# Learned estimates of DFT results for materials that may not exist

## TiAl(101) on Si3N4(10−10) (β-silicon nitride structure)
ML-r²SCAN+rVV10 with HSE06 band edges results
n-type Schottky barrier: 3.07 eV